Output of a DFT surrogate for known or invented materials (not calculations).

Crystal; Space group; Case; Theory; Remark; Result
NaTl; Fd-3m; (100) surface; ML-r2SCAN meta-GGA; -; E_surf 0.35 J/m^2
SrMgGaAl2; Imm2, no. 44; (312) facet; ML-r2SCAN meta-GGA; -; electron work function 3.54 eV
POBr; Pmmn; -; ML-r²SCAN+U+rVV10; -; CBM effective mass 0.54 m_0
double-layer NaInI4O12; -; -; ML-r²SCAN+rVV10; this method failed a lab check; interfacial work of separation 0.756 J/m^2